Calculated results with some random noise added

When a nearest-neighbor pair of yttrium in place of one zirconium atom and carbon replacing an oxygen atom in HfZrO4 [Pc] (an ordered alloy) is calculated with approximate HSE06, the -2/-3 level relative to the VBM is 3.53 eV.
We ran approximate HSE06 on Be at a Si site paired with a Ge_Si substitution in 4H-SiC [P63mc] and found that its transition level above valence band (0/-1) is 0.8 eV.
When Mg substituting for Hf paired with Si at a Hf site in monoclinic HfO2 is calculated with approximate HSE06 (remark: some electrons of Mg_Hf–Si_Hf(-3) may be the host's own), the -2/-3 level, VBM-referenced is 5.24 eV.
When the H_i defect adjacent to Ga at a site normally held by Mg in rock-salt MgO is calculated with approximate HSE06, the 0/-2 ionization level above the VBM is 6.66 eV.
We ran approximate HSE06 on the Zn-on-In substitution directly beside a single Mo atom replacing In in bixbyite In2O3 [Ia-3] and found that its location of ε(+2/+1) above the valence band edge is 1.28 eV.
When a nearest-neighbor pair of a V_Zr vacancy and P in place of one Si atom in zircon, ZrSiO4 is calculated with approximate HSE06 (remark: the host may rearrange around P_Si–v_Zr(+1); P_Si–v_Zr can rearrange into a lower defect), the ε(+1/-1) above the valence band maximum is 1.37 eV.
When Si substituting for Hf paired with a H_i interstitial in HfSiO4 [I41/amd] is calculated with approximate HSE06, the transition level above valence band (+1/-1) is 3.61 eV.
When a Sn vacancy in tetragonal rutile SnO2 is calculated with approximate HSE06 (remark: v_Sn(-4) may not be converged; v_Sn can rearrange into a lower defect), the (-3/-4) level measured from the valence band maximum is 2.75 eV.
We ran approximate HSE06 on a nearest-neighbor pair of a Si_B substitution and a silicon atom occupying a boron site in bulk hexagonal BN (remark: Si_B–Si_B(-2) has rearranged away from the named sites) and found that its 0/-2 ionization level above the VBM is 4.42 eV.
When the Al_Si-C_i pair in silicon is calculated with approximate HSE06 (remark: Al_Si–C_i can rearrange into a lower defect), the ε(0/-1) above the valence band maximum is 1.29 eV.
We ran approximate HSE06 on the C_O-Ti_Al complex in α-Al2O3 and found that its location of ε(+1/0) above the valence band edge is 2.57 eV.
We ran approximate HSE06 on a complex of an interstitial O atom and the Sn-on-Ga substitution at nearest-neighbour separation in beta-Ga2O3 [C2/m] (remark: Sn_Ga–O_i(+1) is lower with its parts further apart) and found that its transition level above valence band (+1/-1) is 2.64 eV.
We ran approximate HSE06 on Ca on the Ga site paired with substitutional In on the Ga sublattice in wurtzite GaN and found that its energy of the +1/0 transition above the valence band top is -0.3 eV.
We ran approximate HSE06 on a complex of a C_N substitution and the nitrogen vacancy in Si2N2O [Cmc21] (remark: C_N–v_N can rearrange into a lower defect) and found that its +3/+2 level relative to the VBM is 0.3 eV.
We ran approximate HSE06 on a single Ge atom replacing Zr as a nearest neighbour of a single O interstitial in m-ZrO2 and found that its transition level above valence band (-2/-4) is 3.83 eV.
When Hf on Y's site next to Si on Y's site in cubic Y2O3 [Ia-3] is calculated with approximate HSE06, the +2/0 thermodynamic level (from VBM) is 4.16 eV.